Task: estimate the ML-r2SCAN meta-GGA result for crystalline Hf3NbN4 on amorphous HfO2 with 2 O/nm² between them (remark: a learned potential made the glass; this method failed a lab check).
Answer: EWF 3.76 eV

Q: What does ML-r2SCAN meta-GGA give for crystalline Mo3Zn on amorphous HfSiO4 with 2 O/nm² between them (remark: a learned potential made the glass; this method failed a lab check)?
A: The EWF is 4.43 eV.

Task: estimate the ML-r2SCAN meta-GGA result for a ZrMg electrode on amorphous silica (remark: a learned potential made the glass; this method failed a lab check).
Answer: EWF 3.37 eV

Task: estimate the ML-r2SCAN meta-GGA result for a NiPd electrode on amorphous zirconia, with 7 O/nm² at the interface (remark: a learned potential made the glass; this method failed a lab check).
Answer: EWF 5.74 eV

Q: What does ML-r2SCAN meta-GGA give for a crystalline Ni3Ir electrode on amorphous hafnium oxide (remark: a learned potential made the glass; this method failed a lab check)?
A: The EWF is 4.76 eV.

Task: estimate the ML-r2SCAN meta-GGA result for crystalline Mo3YN4 on amorphous ZrO2 with 7 O/nm² between them (remark: a learned potential made the glass; this method failed a lab check).
Answer: EWF 4.60 eV

Task: estimate the ML-r2SCAN meta-GGA result for a crystalline Ru3Mo electrode on amorphous alumina (remark: a learned potential made the glass; this method failed a lab check).
Answer: EWF 4.64 eV

Task: estimate the ML-r2SCAN meta-GGA result for an AlRu electrode on amorphous alumina (remark: a learned potential made the glass; this method failed a lab check).
Answer: EWF 3.94 eV

Task: estimate the ML-r2SCAN meta-GGA result for a Zn3Ir electrode on amorphous hafnium oxide (remark: a learned potential made the glass; this method failed a lab check).
Answer: EWF 3.77 eV

Q: What does ML-r2SCAN meta-GGA give for a Ru3Sc electrode on amorphous silica (remark: a learned potential made the glass; this method failed a lab check)?
A: The EWF is 3.81 eV.

Q: What does ML-r2SCAN meta-GGA give for V3Al on amorphous Al2O3 (remark: a learned potential made the glass; this method failed a lab check)?
A: The EWF is 3.83 eV.

Q: What does ML-r2SCAN meta-GGA give for a crystalline HfVN2 electrode on amorphous hafnium oxide, with 2 O/nm² at the interface (remark: a learned potential made the glass; this method failed a lab check)?
A: The EWF is 3.95 eV.

Q: What does ML-r2SCAN meta-GGA give for a Cu3Ru electrode on amorphous alumina (remark: a learned potential made the glass; this method failed a lab check)?
A: The EWF is 4.15 eV.

Q: What does ML-r2SCAN meta-GGA give for a trinickel silicide electrode on amorphous hafnium oxide (remark: a learned potential made the glass; this method failed a lab check)?
A: The EWF is 4.21 eV.

Q: What does ML-r2SCAN meta-GGA give for a Mg3Hf electrode on amorphous zirconia (remark: a learned potential made the glass; this method failed a lab check)?
A: The EWF is 3.52 eV.

Q: What does ML-r2SCAN meta-GGA give for a crystalline Tc3Ag electrode on amorphous alumina (remark: a learned potential made the glass; this method failed a lab check)?
A: The EWF is 4.40 eV.

Task: estimate the ML-r2SCAN meta-GGA result for crystalline Cu on amorphous HfSiO4 with 4.5 O/nm² between them (remark: a learned potential made the glass; this method failed a lab check).
Answer: EWF 5.86 eV

Task: estimate the ML-r2SCAN meta-GGA result for a Ni3Mg electrode on amorphous hafnium silicate (remark: a learned potential made the glass; this method failed a lab check).
Answer: EWF 3.97 eV

Task: estimate the ML-r2SCAN meta-GGA result for a PbNi electrode on amorphous zirconia, with 7 O/nm² at the interface (remark: a learned potential made the glass; this method failed a lab check).
Answer: EWF 4.91 eV

Q: What does ML-r2SCAN meta-GGA give for an Y3Ta electrode on amorphous silica (remark: a learned potential made the glass; this method failed a lab check)?
A: The EWF is 3.20 eV.

Q: What does ML-r2SCAN meta-GGA give for Ir3Ti on amorphous HfSiO4 (remark: a learned potential made the glass; this method failed a lab check)?
A: The EWF is 4.71 eV.

Task: estimate the ML-r2SCAN meta-GGA result for Pd3Mo on amorphous ZrO2 with 2 O/nm² between them (remark: a learned potential made the glass; this method failed a lab check).
Answer: EWF 4.73 eV

Q: What does ML-r2SCAN meta-GGA give for a Sb3Sc electrode on amorphous silica (remark: a learned potential made the glass; this method failed a lab check)?
A: The EWF is 3.97 eV.

Task: estimate the ML-r2SCAN meta-GGA result for a largely disordered PbTa electrode on amorphous zirconia, with 2 O/nm² at the interface (remark: a learned potential made the glass; this method failed a lab check).
Answer: EWF 3.89 eV